ML-DFT-r2SCAN gives rubidium uranium gallium sulfide (Rb2UGaS6) (space group Fm-3m, No. 225) a theoretical density of 4.4 g/cm3. ML-DFT-r2SCAN gives Mg2Zr2Zn9Ge12Mo3 (space group P-6m2, No. 187) a C13 of 61 GPa.